Machine-learning estimates, not calculations

We ran ML-estimated HSE06 on interstitial C atoms in charge state -2 in GeO2 (α-quartz) and found that its migration energy is 2.04 eV.

We ran estimated HSE06 on Sn on the In sublattice as a nearest neighbour of one Ni atom in an interstitial position in bixbyite In2O3 (remark: shallow levels aren't counted) and found that its thermodynamic charge transition level (+2/+1) from the valence band is 1.95 eV.